Surrogate-model predictions

* alpha-Al2O3 [R-3c], Sc on Al's site next to Si on O's site: estimated DFT-HSE06 binding energy for Sc(Al)⁰ + Si(O)²⁻ → (Sc(Al)-Si(O))²⁻ (positive = bound) 0.68 eV
* monoclinic HfO2 [P21/c], Sc on Hf's site next to interstitial N: surrogate DFT-HSE06 binding energy for EF = Ev + Eg/2 (positive = bound) 0.01 eV
* diamond cubic Si [Fd3̄m], substitutional Ag dopant neighboring a substitutional vanadium dopant: surrogate DFT-HSE06 binding energy for Ag(Si)⁰ + vanadium(Si)⁰ → (Ag(Si)-vanadium(Si))⁰ (positive = bound) 1.4 eV
* 4H-SiC, Cl(Si)–I(C) pair: ML-DFT-HSE06 binding energy for Cl(Si)⁺ + I(C)³⁺ → (Cl(Si)-I(C))⁴⁺ (positive = bound) 0.14 eV